These calculated values have been blurred a little, so none is exact.

In the approximate r2SCAN+rVV10 description of a Pd (111) coating on MgF2 (110) (remark: this method failed a lab check: a work of adhesion's change between two substrates), the reversible work per unit area to separate the interface into two free surfaces is about 0.6 J m-2.
Using approximate r2SCAN+rVV10, we find that the work per unit area to separate the interface into two free surfaces for a film of monoclinic As2Se3 (010) on cubic GaSb (110) is 0.35 J m-2.
The work per unit area to separate the interface into two free surfaces obtained with approximate r2SCAN+rVV10 for a film of rhombohedral Sb (0001) on hexagonal Y5Ge3 (0001) is about 2.4 J m-2.
We consider P-62m CaAgAs(10-10) on P63/mmc MoS2(0001), for which the approximate r2SCAN+rVV10 work per unit area to separate the interface into two free surfaces is about 0.42 J m-2.
According to approximate r2SCAN+rVV10, the reversible work per unit area to separate the interface into two free surfaces for K(110) on C-ended Ti3AlC(111) (antiperovskite structure) equals about 1.18 J m-2.
For a film of tetragonal SrS2 (112) on tetragonal AgGaS2 (101), we find the approximate r2SCAN+rVV10 work per unit area to separate the interface into two free surfaces to be 1.23 J m-2.
In approximate r2SCAN+rVV10, the work per unit area to separate the interface into two free surfaces associated with a film of orthorhombic GeS (100) on cubic BaF2 (111) is 0.08 J m-2.
Based on approximate r2SCAN+rVV10, the reversible work per unit area to separate the interface into two free surfaces for a Rh (001) coating on ScPO4 (100) (remark: this method failed a lab check: a work of adhesion's change between two substrates) is estimated at 0.85 J m-2.
Turning to a film of hexagonal MoN (10-11) on α-BaCu2S2 (100) (remark: this method failed a lab check: work of separation), the approximate r2SCAN+rVV10 work per unit area to separate the interface into two free surfaces amounts to 2.41 J m-2.
Approximate r2SCAN+rVV10 | P63/mmc Ta2GaC(0001) on I-42d MgGeAs2(110) (remark: this method failed a lab check: work of separation) | work per unit area to separate the interface into two free surfaces | about 2.77 J m-2
